Surrogate-model predictions

Within ML-HSE06, a complex of a Li_Hf substitution and Zn at a Zr site in HfZrO4 [Pc] (an ordered alloy) is found to have a binding energy for Li_Hf(0) + Zn_Zr(0) → Li_Hf–Zn_Zr(0) of 1.29 eV.
Within ML-predicted HSE06, vanadium in an interstitial position adjacent to H in an interstitial position in 2H-tungsten(IV) selenide is found to have a binding energy (energy released on pairing) for Fermi level at the valence band maximum of -0.67 eV.
A complex of sodium at an aluminum site and zinc in place of one aluminum atom in w-AlN was studied in surrogate HSE06 (remark: shallow levels aren't counted), where its transition level above valence band (+1/0) equals 0.39 eV.
Molybdenum in place of one gallium atom next to a gallium interstitial in monoclinic Ga2O3 was studied in surrogate HSE06 (remark: shallow levels aren't counted), where its transition level above valence band (+5/+4) equals 1.17 eV.
Within ML-predicted HSE06, a nearest-neighbor pair of Y on the Ga site and Mg in place of one Ga atom in hexagonal GaN is found to have an association energy for Mg_Ga(-1) + Y_Ga(0) → Mg_Ga–Y_Ga(-1) of 0.01 eV.
The 1NN complex of a single F interstitial with a vacancy left by a missing O atom in α-quartz SiO2 was studied in ML-estimated HSE06, where its complex binding energy, v_O(+2) + F_i(-1) → v_O–F_i(+1) equals 4.79 eV.
Sr substituting for Zr next to W in place of one Zr atom in monoclinic ZrO2 [P21/c] was studied in ML-HSE06, where its energy lowering upon pairing, Sr_Zr(0) + W_Zr(+2) + h⁺ → Sr_Zr–W_Zr(+3) equals 0.42 eV.
Within ML-estimated HSE06, the nearest-neighbour configuration of one Be atom in place of a host Ga atom and substitutional Ge on the Ga site in zinc-blende GaAs is found to have a binding energy evaluated at the valence band's top of 0.27 eV.